Surrogate-model predictions

With ML-predicted HSE06, we obtain for the Fe_Al-Cl_i pair in wurtzite AlN (remark: shallow levels aren't counted) a location of ε(-1/-2) above the valence band edge of 4.06 eV.